Machine-learning estimates, not calculations

| compound | space group | system | functional | remark | result |
|---|---|---|---|---|---|
| monoclinic ZrO2 | P21/c | nearest-neighbor pair of phosphorus replacing an oxygen atom and hafnium substituting for zirconium | ML-predicted HSE06 | shallow levels aren't counted | thermodynamic charge transition level (+7/+5) from the valence band 1.4 eV |
| rutile GeO2 | - | C on O's site next to O on Ge's site | ML-estimated HSE06 | shallow levels aren't counted | +1/0 level relative to the VBM 2.53 eV |
| α-Al2O3 | - | In on the Al site next to substitutional Zn on the Al sublattice | ML-HSE06 | shallow levels aren't counted | energy of the 0/-1 transition above the valence band top 1.07 eV |
| polar orthorhombic HfO2 | - | vacancy on the Hf sublattice in the first coordination shell of a single Hf vacancy | ML-HSE06 | shallow levels aren't counted | ε(-2/-4) above the valence band maximum 2.13 eV |
| wurtzite GaN | - | Li at an interstitial site directly beside substitutional Ag on the Ga site | ML-predicted HSE06 | shallow levels aren't counted | transition level for 0/-1 relative to the VBM 1.03 eV |
| HfZrO4 | Pc | F_i defect immediately neighbouring substitutional Ta on the Hf site, an ordered alloy | estimated HSE06 | shallow levels aren't counted | transition level above valence band (0/-1) 4.74 eV |
| α-quartz SiO2 | P3221 | C_O-O_i pair | ML-HSE06 | shallow levels aren't counted | energy of the +1/0 transition above the valence band top 2.73 eV |
| wurtzite AlN | P63mc | C_Al substitution next to Ca on the Al site | surrogate HSE06 | shallow levels aren't counted | ε(-2/-3) above the valence band maximum 5.37 eV |